Estimates, from a fitted model

# ML-estimated band gap [electron volts]; ML-estimated bulk modulus K [GPa]
Ge₂CO₃ (Cmc2₁) 3.9 33
Cu₃TaS₂O₂ 2.5 58
Lu(SbSe₂)₂ 0.8 42
CdP₀.₉₄Zr₀.₀₆Se₃ 2.2 33
AlAs₀.₃₄Sb₀.₆₆ 1.7 63
Sr₇B₄S₁₃ 3.2 40
CsPbCI₃F 2.2 13
RbAlTe2 2.6 16
CuSe₀.₂S₀.₈F 1.6 50
Ge0.3Si0.7O2 7.3 43
HfTe1.11Se0.89 0.45 34
AlCdInTeSe3 2.2 35
Se₀.₉₂S₀.₀₈ (P3₂21) 1.9 15
WS₀.₂₉Se₁.₇₁ 1.7 53
LuAl₇S₁₂ 3.6 73
RbYW₂O₆ 0.8 170
Al₀.₇Mn₀.₃N 3.1 190
Sc2S2.85Se0.15 2.0 69
GdClTe 1.7 52
P₀.₅₅As₀.₄₅RuS 1.2 160
GeH12C6Se2Br2 3.3 9
Sr₀.₆Ca₀.₄NbNS₂ (I4/mcm) 1.5 78
Mn(BeSb)₂ 0.8 59
Hg₃Sb₂S₂Br₁.₆Cl₆.₄ (C2/m) 3.0 20
Cr₂Mo₀.₉₇Te₀.₀₃O₆ (P4₂/mnm) 1.4 200
Y₃Si₅TeN₉ 3.5 150
Tb₄CdSb₄S 0.61 64
AgTi₂(PS₄)₃ 1.3 24
Xe0.5W0.5 2.3 64
ZrTl4Te4 0.9 21
Sc2As3N7 (P-421m) 2.9 120
CaBe₀.₅Sr₁.₅As₂ 1.5 45